Surrogate-model predictions

Formula & Symmetry & System & Method & Migration barrier [eV] \\
\hline
Ga1 P1 & #216 & interstitial Bi diffusion, zinc-blende, singly positive & ML-predicted r²SCAN & 1.1 \\